Rough figures, taken from calculations and perturbed at random.

The approximate HSE functional places the dopant segregation energy (interface minus Ge bulk) for O in an interfacial interstitial site of the Ge-on-Si(111) heterostructure (at a coverage of 1.95 × 10¹⁴ atoms cm⁻²) at -1.4 eV.
With approximate HSE, the dopant segregation energy (interface minus Si bulk) for Tl_Ge or Tl_Si at the interface between Si and the Si₀.₇₅Ge₀.₂₅(001) substrate (at a coverage of 1.66 × 10¹⁴ atoms cm⁻²) (remark: the alloy is an ordered stand-in) is -0.21 eV.
The approximate HSE value of the dopant segregation energy (interface minus Ge bulk) for N in place of Ge at the interface of GaAs on Ge(001) (1.55×10¹⁴ per cm²) is -0.4 eV.
Our approximate HSE estimate of the interfacial segregation energy relative to bulk In₀.₅Ga₀.₅As for F as an interstitial at the interface of In0.5Ga0.5As on InP(001) (1.43×10¹⁴ per cm²) is -0.2 eV.
The approximate r²SCAN functional places the dopant segregation energy (interface minus Ge bulk) for phosphorus occupying Ge or Si lattice sites at the interface of germanium on (001)-oriented silicon (at a coverage of 1.69 × 10¹⁴ atoms cm⁻²) at about -0.3 eV.
The approximate HSE value of the interfacial segregation energy relative to bulk Al₀.₅Ga₀.₅As for Bi replacing As at the interface between Al₀.₅Ga₀.₅As and the GaAs(001) substrate (at a coverage of 1.56 × 10¹⁴ atoms cm⁻²) is -0.2 eV.
Property: interfacial segregation energy relative to bulk GaSb; system: Si replacing Ga at the interface between InAs and the GaSb(001) substrate (at a coverage of 1.33 × 10¹⁴ atoms cm⁻²); approximate r²SCAN value: 0.0 eV.
Within the approximate r²SCAN approximation, the dopant segregation energy (interface minus Si bulk) for Sn in place of Ge or Si at the interface of Si0.5Ge0.5 on Si(110) (1.19×10¹⁴ per cm²) (remark: the alloy is an ordered stand-in) takes the value about 0.00 eV.
